Estimated by a model fitted to DFT

## CsCl-type LiTl(110)/orthorhombic YGe3(021) interface
ML-predicted r2SCAN+rVV10 results
work of separation: 1.3 J/m²

## V(110)/Nb2O5(110) interface
ML-predicted r2SCAN+rVV10 results
remark: this method failed a lab check: a work of adhesion's change between two substrates
work of separation: 3.1 J/m²

## tetragonal Zr3Te(101)/hexagonal Mg(0001) interface
ML-predicted r2SCAN+rVV10 results
work of separation: 1.6 J/m²

## γ′-Cu3Al(100)/orthorhombic SrSn(010) interface
ML-predicted r2SCAN+rVV10 results
work of separation: 1.4 J/m²